Surrogate-model predictions

Crystal  Space group  System  Functional  Remark  Result
CaF2  Fm-3m  Ge on Ca's site next to Li on Ca's site  ML-hybrid DFT (HSE06)  -  binding energy (positive if they attract) (between neutral defects) 3.65 eV
low quartz (silica)  -  defect pair of lithium at the silicon position and barium at the silicon position (Li_Si–Ba_Si)  estimated hybrid DFT (HSE06)  -  binding energy (positive if they attract) (Ba_Si(0) + Li_Si(+1) → Ba_Si–Li_Si(+1)) 4.65 eV
IGZO (InGaZnO4)  P2/m, no. 10  defect pair of vanadium in an interstitial position and tin at the gallium position, alloy in an ordered configuration  surrogate hybrid DFT (HSE06)  -  binding energy (positive if they attract) (between neutral defects) 0.14 eV
baddeleyite-type hafnium oxide  -  defect pair of yttrium at the hafnium position and copper at the hafnium position (Y_Hf–Cu_Hf)  estimated hybrid DFT (HSE06)  -  binding energy (positive if they attract) (Cu_Hf(-3) + Y_Hf(-1) → Cu_Hf–Y_Hf(-4)) -0.4 eV
α-Al2O3  R-3c  Ge on Al's site next to Sn on Al's site  ML-hybrid DFT (HSE06)  -  binding energy (positive if they attract) (Ge_Al(+1) + Sn_Al(+1) → Ge_Al–Sn_Al(+2)) -0.45 eV
ZnTe  F-43m  Si on Te's site next to a vacancy of Te  ML-predicted hybrid DFT (HSE06)  shallow levels aren't counted  transition level above valence band (+2/0) 0.21 eV
wurtzite GaN  P63mc  vacancy of Ga next to interstitial Be  ML-hybrid DFT (HSE06)  -  binding energy (positive if they attract) (between neutral defects) 7.86 eV
cubic Sc2O3  Ia-3  Na on Sc's site next to interstitial Co  estimated hybrid DFT (HSE06)  -  binding energy (positive if they attract) (Na_Sc(0) + Co_i(+2) → Na_Sc–Co_i(+2)) 1.44 eV
tetragonal strontium titanate  -  defect pair of zirconium at the titanium position and barium at the strontium position (Zr_Ti–Ba_Sr)  estimated hybrid DFT (HSE06)  -  binding energy (positive if they attract) (Ba_Sr(0) + Zr_Ti(0) → Ba_Sr–Zr_Ti(0)) -0.22 eV
4H-silicon carbide  -  carbon-vacancy-assisted migration of carbon-site zirconium, neutral charge state  surrogate hybrid DFT (HSE06)  -  migration barrier 5.08 eV
diamond cubic silicon  Fd-3m, no. 227  defect pair of vanadium in an interstitial position and a substitutional antimony atom  surrogate hybrid DFT (HSE06)  shallow levels aren't counted  transition level above valence band (+1/0) 0.95 eV
anatase titanium dioxide  -  defect pair of magnesium at the titanium position and copper at the titanium position (Mg_Ti–Cu_Ti)  ML-predicted hybrid DFT (HSE06)  shallow levels aren't counted  transition level above valence band (-4/-5) 2.2 eV
zinc-blende gallium arsenide  F-43m, no. 216  defect pair of chlorine at the arsenic position and carbon at the arsenic position (Cl_As–C_As)  estimated hybrid DFT (HSE06)  -  binding energy (positive if they attract) (C_As(-1) + Cl_As(+1) → C_As–Cl_As(0)) 0.4 eV
carbon (C)  Fd-3m, no. 227  defect pair of beryllium in an interstitial position and a substitutional antimony atom (Be_i–Sb_C)  ML-predicted hybrid DFT (HSE06)  shallow levels aren't counted  transition level above valence band (+1/-1) 5.12 eV
tetragonal zirconia  -  As_i migration, 3+ charge state  ML-predicted DFT (r2SCAN)  -  migration barrier 1.89 eV
bixbyite indium oxide  -  defect pair of potassium in an interstitial position and beryllium at the indium position (K_i–Be_In)  ML-hybrid DFT (HSE06)  -  binding energy (positive if they attract) (between neutral defects) 2.43 eV